Machine-learning estimates, not calculations

alpha-quartz SiO2 (space group P3221), single Y atom replacing Si adjacent to Na occupying one Si site; ML-HSE06; reaction energy gain for Na_Si(-2) + Y_Si(-1) → Na_Si–Y_Si(-3): -0.37 eV